Surrogate-model predictions

When a Co interstitial complexed with a Zr interstitial in monoclinic zirconia (P2₁/c) is calculated with estimated DFT-HSE06 (remark: shallow levels aren't counted), the ε(6+/5+) − E_v is 1.91 eV.

We ran ML-DFT-HSE06 on substitutional Mo on the W site complexed with substitutional Re on the W site in 2H-tungsten diselenide (P6₃/mmc) and found that its binding energy (Mo_W⁰ + Re_W¹⁺ → (Mo_W-Re_W)¹⁺, positive = bound) is -0.16 eV.

When substitutional Ba on the Sn site complexed with substitutional Zn on the Sn site in rutile tin dioxide (P4₂/mnm) is calculated with ML-DFT-HSE06, the binding energy (Ba_Sn¹⁻ + Zn_Sn¹⁻ → (Ba_Sn-Zn_Sn)²⁻, positive = bound) is 1.09 eV.

When antisite O on the Sr sublattice complexed with a Be interstitial in tetragonal strontium titanate is calculated with ML-predicted DFT-HSE06 (remark: shallow levels aren't counted), the ε(1+/0) − E_v is 2.33 eV.

When a substitutional Al dopant complexed with a substitutional Pd dopant in diamond cubic silicon is calculated with ML-estimated DFT-HSE06 (remark: shallow levels aren't counted), the ε(0/1-) − E_v is 0.69 eV.

When Cd on Al's site next to Hf on Al's site in theta-Al2O3 (C2/m) is calculated with ML-DFT-HSE06 (remark: shallow levels aren't counted), the ε(0/1-) − E_v is 6.07 eV.

We ran surrogate DFT-HSE06 on C on Al's site next to Y on Al's site in wurtzite AlN (P63mc) and found that its binding energy (E_F at the CBM, positive = bound) is 1.1 eV.

We ran ML-estimated DFT-HSE06 on Al on La's site next to interstitial Co in hexagonal La2O3 (P-3m1) and found that its binding energy (Al_La⁰ + Coᵢ¹⁻ → (Al_La-Coᵢ)¹⁻, positive = bound) is 0.77 eV.

We ran estimated DFT-HSE06 on substitutional La on the Zr site complexed with a Fe interstitial in ordered Hf₀.₅Zr₀.₅O₂ (Pc) (atomically ordered alloy) (remark: shallow levels aren't counted) and found that its ε(1-/3-) − E_v is 5.32 eV.

When substitutional Se on the C site complexed with a H interstitial in 4H-silicon carbide is calculated with surrogate DFT-HSE06, the binding energy (Se_C²⁺ + Hᵢ¹⁻ → (Se_C-Hᵢ)¹⁺, positive = bound) is 1.6 eV.

We ran estimated DFT-HSE06 on Be on Si's site next to Si on N's site in β-Si3N4 (P63/m) (remark: shallow levels aren't counted) and found that its E_c − ε(3+/2+) is 4.73 eV.

When substitutional Sn on the Ga site complexed with a Cr interstitial in β-gallium oxide is calculated with ML-predicted DFT-HSE06 (remark: shallow levels aren't counted), the ε(3+/2+) − E_v is 2.38 eV.

We ran surrogate DFT-HSE06 on a substitutional B dopant complexed with a F interstitial in diamond (carbon) and found that its binding energy (E_F at the CBM, positive = bound) is -1.4 eV.

We ran ML-DFT-r2SCAN on S hopping between interstitial positions in rhombohedral yttrium oxyfluoride (R3̄m) (q = +2) and found that its migration barrier is 1.56 eV.

When Si on Ga's site next to interstitial C in zinc-blende GaAs (F-43m) is calculated with ML-DFT-HSE06, the binding energy (E_F at the CBM, positive = bound) is 0.98 eV.

When Zn-vacancy-assisted migration of Zn-site Hf in zinc blende ZnS (F4̄3m) (q = 0) is calculated with ML-DFT-HSE06, the migration barrier is 1.72 eV.

When antisite B on the N sublattice complexed with substitutional K on the B site in h-boron nitride is calculated with ML-DFT-HSE06 (remark: shallow levels aren't counted), the ε(2-/4-) − E_v is 5.45 eV.

We ran surrogate DFT-HSE06 on a vacancy of As next to interstitial Fe in zinc-blende AlAs (F-43m) and found that its binding energy (V_As¹⁺ + Feᵢ¹⁺ → (V_As-Feᵢ)²⁺, positive = bound) is 0.65 eV.

We ran ML-predicted DFT-r2SCAN on Pd migration by the interstitial mechanism in SiO2 (P3221) (α-quartz, charge +2) and found that its migration barrier is 0.58 eV.

We ran ML-DFT-HSE06 on F on S's site next to Ga on W's site in 2H-WS2 (P63/mmc) and found that its binding energy (F_S¹⁺ + Ga_W²⁻ → (F_S-Ga_W)¹⁻, positive = bound) is 1.87 eV.

We ran estimated DFT-r2SCAN on Rh-vacancy-assisted migration of Rh-site Nb in fcc rhodium (Fm3̄m) and found that its migration barrier is 1.79 eV.

We ran ML-predicted DFT-HSE06 on substitutional Cl on the O site complexed with substitutional Mo on the In site in cubic indium oxide and found that its binding energy (Cl_O¹⁺ + Mo_In²⁺ → (Cl_O-Mo_In)³⁺, positive = bound) is -0.97 eV.

We ran estimated DFT-HSE06 on substitutional Hf on the Ga site complexed with substitutional Zn on the Ga site in α-gallium nitride and found that its binding energy (Hf_Ga¹⁺ + Zn_Ga¹⁻ → (Hf_Ga-Zn_Ga)⁰, positive = bound) is 0.57 eV.

We ran surrogate DFT-HSE06 on F hopping between interstitial positions in anatase titanium dioxide (I4₁/amd) (q = -1) and found that its migration barrier is 0.5 eV.

When substitutional In on the Hf site complexed with substitutional Lu on the Hf site in hafnium oxide (Pca2₁) is calculated with ML-estimated DFT-HSE06, the binding energy (In_Hf¹⁻ + Lu_Hf¹⁻ → (In_Hf-Lu_Hf)²⁻, positive = bound) is -0.15 eV.

We ran estimated DFT-HSE06 on substitutional Na on the Al site complexed with a H interstitial in rhombohedral lanthanum aluminate (R3̄c) and found that its binding energy (Na_Al¹⁺ + Hᵢ¹⁺ → (Na_Al-Hᵢ)²⁺, positive = bound) is 0.48 eV.

When N on O's site next to Ti on Ge's site in alpha-quartz GeO2 (P3121) is calculated with estimated DFT-HSE06 (remark: shallow levels aren't counted), the ε(2+/1+) − E_v is 1.44 eV.

When substitutional B on the Zn site complexed with substitutional Cl on the O site in wurtzite zinc oxide (P6₃mc) is calculated with ML-predicted DFT-HSE06, the binding energy (B_Zn¹⁺ + Cl_O¹⁺ → (B_Zn-Cl_O)²⁺, positive = bound) is -0.3 eV.

We ran ML-predicted DFT-HSE06 on Nb on Si's site next to interstitial H in ZrSiO4 (I41/amd) and found that its binding energy (Nb_Si¹⁻ + Hᵢ¹⁻ → (Nb_Si-Hᵢ)²⁻, positive = bound) is 0.45 eV.

When substitutional La on the Mo site complexed with a H interstitial in 2H-molybdenum disulfide is calculated with ML-estimated DFT-HSE06, the binding energy (La_Mo¹⁻ + Hᵢ¹⁺ → (La_Mo-Hᵢ)⁰, positive = bound) is 0.89 eV.

We ran ML-DFT-HSE06 on a C interstitial complexed with a N interstitial in germanium-I (remark: shallow levels aren't counted) and found that its ε(1+/0) − E_v is 0.14 eV.

When Si hopping between interstitial positions in fluorite-type calcium fluoride (Fm3̄m) (q = +4) is calculated with ML-DFT-r2SCAN, the migration barrier is 2.3 eV.